Compound  Space group  Method  ε″(633 nm)
PdCu2Ag  Cm  ML-r2SCAN  15
InAu4Ti  Pmmm  ML-r2SCAN  23
Au4Sc2LaSi4  Immm  ML-r2SCAN  22
ZnInCu2Ni6  Pm  ML-r2SCAN  17
Y2N  P63/mmc  ML-r2SCAN  8
WTi2Zr2Sr  Imm2  ML-r2SCAN  22
CoZrAs2  P-3m1  ML-r2SCAN  17
FeNbNi  P-3m1  ML-r2SCAN  28